{"formula": "InAs/InAlP (In content 56.25%) heterojunction, strained to CdSe (001)", "xc": "ML-HSE06 + SOC", "remark": "this method failed a lab check", "hole barrier from the first layer into the second [eV]": 0.36}
{"formula": "Al0.6875Ga0.3125As0.75Sb0.25/In0.8125Al0.1875As0.9375Sb0.0625 heterojunction, strained to InAs (001)", "xc": "ML-HSE06 + SOC", "remark": "this method failed a lab check", "hole barrier from the first layer into the second [eV]": 0.13}
{"formula": "In0.625Ga0.375Sb/Cd0.125Mg0.875Te on In0.5625Al0.4375Sb(001)", "xc": "ML-HSE06 + SOC", "remark": "this method failed a lab check", "hole barrier from the first layer into the second [eV]": 1.37}
{"formula": "In0.4375Al0.5625As0.75P0.25/AlP heterojunction, strained to AlAs0.0625P0.9375 (001)", "xc": "ML-HSE06 + SOC", "remark": "this method failed a lab check", "hole barrier from the first layer into the second [eV]": 0.97}